Surrogate-model predictions

Formula; Space group; System; Functional; Binding energy Eb for Na_{Si} (q = -2) + Na_{i} (q = +1) ⇌ (Na_{Si}-Na_{i}) (q = -1) (energy released on pairing) [eV]
alpha-quartz SiO2; P3221, No. 154; complex formed by silicon-site sodium and an interstitial sodium atom; ML-hybrid DFT (HSE06); 3.04